Task: estimate the ML-DFT-r2SCAN result for Fe1 Sc2 Se4 (space group Fd-3m) (T = 300 K).
Answer: isochoric heat capacity per unit volume 1.6 MJ/(m³ K)

Q: What does ML-r2SCAN+U give for Mg2ZnF6 (space group P-31m) (at 300 K)?
A: The isochoric heat capacity per unit volume is 3.1 MJ/(m³ K).

Q: What does ML-r2SCAN+rVV10 give for Ac2 Cd1 Se4 (space group Fd-3m) (T = 300 K)?
A: The isochoric heat capacity per unit volume is 1.2 MJ/(m³ K).

Q: What does ML-r2SCAN+rVV10 give for Sr3AlAs3 (space group Cmce) (at 300 K)?
A: The isochoric heat capacity per unit volume is 1.4 MJ/(m³ K).

Task: estimate the ML-DFT-r2SCAN result for Na6Zn2(CO3)4(SO4) (space group Pmn21) (at 300 K).
Answer: isochoric heat capacity per unit volume 2.4 MJ/(m³ K)

Q: What does ML-r2SCAN+rVV10 give for Bi1 Cl1 Hg1 O2 (space group P21/m) (T = 300 K)?
A: The isochoric heat capacity per unit volume is 1.9 MJ/(m³ K).

Q: What does ML-DFT-r2SCAN give for Ge1 O5 Sc2 (space group I41/amd) (T = 300 K)?
A: The isochoric heat capacity per unit volume is 2.5 MJ/(m³ K).

Task: estimate the ML-DFT-r2SCAN result for ordered AlAs0.5Sb0.5 (space group P-4m2) (T = 300 K).
Answer: isochoric heat capacity per unit volume 1.4 MJ/(m³ K)

Task: estimate the ML-r2SCAN+rVV10 result for Ge1 Hg3 O12 P8 S4 (space group R-3m) (T = 300 K).
Answer: isochoric heat capacity per unit volume 1.7 MJ/(m³ K)

Task: estimate the ML-DFT-r2SCAN result for Mg1 Sn2 Sr3 (space group Pmc21) (T = 300 K).
Answer: isochoric heat capacity per unit volume 1.2 MJ/(m³ K)

Q: What does ML-DFT-r2SCAN give for Mg7TiN6 (space group Ibam) (at 300 K)?
A: The isochoric heat capacity per unit volume is 2.5 MJ/(m³ K).

Task: estimate the ML-DFT-r2SCAN result for Ga2 S6 Si1 Sr1 (space group P1) (T = 300 K).
Answer: isochoric heat capacity per unit volume 1.6 MJ/(m³ K)